interface of β-Al0.75Ga1.25O3 with β-Al1.25In0.25Sc0.5O3 grown on β-Ga2O3(001) by an ML model of a dielectric-dependent hybrid + spin-orbit coupling (remark: this method failed a lab check) → hole barrier from the first layer into the second 0.20 eV
trigonal Ga2VTi3Te2 [P3m1, #156], (0001) facet by ML-DFT (r2SCAN) → surface energy 0.80 J/m²
Tl6ReO12 [R-3], (0001) surface by ML-DFT (r2SCAN) → work function 5.81 eV
ScSBr [Pmmn] by ML-DD-RSH-CAM with spin-orbit coupling → estimated band gap 3.76 eV